These notes report only estimates from a machine-learned model of what the named methods would give, not calculations or measurements. Some random noise has been added.

Checked the ML-HSE06 neutral complex binding energy for the Hf interstitial with N at a site normally held by O as its nearest neighbour in bixbyite In2O3 and got about 2.9 eV.
The table lists the ML-HSE06 pair binding strength (energy by which the neutral pair lies below its separate neutral constituents) for the nearest-neighbour configuration of the Au_i defect and one O atom in an interstitial position in α-Al2O3 as 1.56 eV.
In the ML-HSE06 description of an interstitial Ru atom adjacent to an extra Na atom between lattice sites in SnO2 (P42/mnm), the neutral complex binding energy is about 0.8 eV.
For the nearest-neighbour configuration of one Sb atom in place of a host O atom and Hf occupying one La site in La2O3 (P-3m1), the ML-HSE06 neutral-pair binding energy is about 2.9 eV.
Next is interstitial Na next to the Sb-on-C substitution in 3C-SiC, where ML-HSE06 puts the complex binding energy (sum of the two neutral formation energies minus that of the neutral pair) at 0.3 eV.
The ML-HSE06 number for the binding energy (cost of moving the two defects far apart, all species neutral) of the Cu_Mo substitutional defect with an extra N atom on the monolayer as its nearest neighbour in monolayer MoS2 is 1.2 eV.
With ML-HSE06, the pair stabilization energy (energy saved by combining two neutral defects into a neutral complex) for the Fe_i defect and the Br-on-O substitution on neighbouring sites in rutile GeO2 is -0.6 eV.
Our ML-HSE06 estimate of the defect-pair binding energy (all species neutral, positive for attraction) for the N interstitial paired with one Ge atom in place of a host Zn atom at nearest-neighbour distance in InGaZnO4 is 2.71 eV.
Within ML-HSE06, the pair binding energy for the first-neighbour pair formed by the Se monovacancy and the Co_W substitutional defect in WSe2 (P63/mmc) (remark: all defects neutral) comes to 1.5 eV.
This section concerns monoclinic ZrO2 with H occupying one O site sitting right next to interstitial H, whose binding energy (cost of moving the two defects far apart, all species neutral) in ML-HSE06 is 2.2 eV.
For the B interstitial with a single C atom replacing Te as its nearest neighbour in ZnTe (F-43m), the ML-HSE06 neutral-pair binding energy is 4.64 eV.
Evaluating the binding energy (separated minus paired, all defects neutral) for vanadium at a site normally held by La next to the As-on-La substitution in rhombohedral LaAlO3 with ML-HSE06 gives 1.37 eV.
Result for a defect pair in ZnSe with Na at an interstitial site next to one Sb atom in place of a host Se atom, ML-HSE06 level, binding energy (energy released when two neutral defects form a neutral pair): 2.3 eV.
Applied to interstitial Ta and one S atom in place of a host C atom side by side in 3C-SiC, ML-HSE06 gives the complex binding energy (sum of the two neutral formation energies minus that of the neutral pair) as -0.12 eV.
The ML-HSE06 functional places the defect binding energy (pair and separate parts all uncharged, positive means bound) for the Ru-on-Ga substitution and the Ga monovacancy in adjacent positions in the GaP lattice at 0.4 eV.
With exchange and correlation described by ML-HSE06, the pairwise binding energy for the C_i defect in the first coordination shell of a single H interstitial in AlAs (F-43m) (remark: all defects neutral) is about 3.4 eV.
